Provenance: each value below was estimated by a machine-learned model emulating the named method, and none was calculated or measured. Some random noise has been added.

Based on estimated HSE06, the pairwise binding energy for SiGe (F-43m) with the vanadium-on-Si substitution sitting right next to Hf at an interstitial site (remark: all defects neutral) is estimated at 1.64 eV.
Within the estimated HSE06 approximation, the neutral-state binding energy for one As atom in place of a host Ge atom and Li occupying one Ge site side by side in SiGe, ordered as zinc blende (the real alloy is random) takes the value about 1.1 eV.
At the estimated HSE06 level, the neutral-interstitial binding energy for interstitial O trapped by a monovacancy with two In substituted in its first shell in Ge is 1.91 eV.
In estimated HSE06, the neutral binding energy (referenced to the two isolated neutral defects, positive if pairing is favoured) associated with a single Se atom replacing Si and substitutional Sr on the Si site on neighbouring sites in SiGe is 1.83 eV.
Within the estimated HSE06 approximation, the incremental binding energy (separate cluster and interstitial minus the combined complex, all neutral) for a vacancy with four P on neighbouring lattice sites in germanium after capturing one Ta atom in an interstitial position takes the value 3.1 eV.
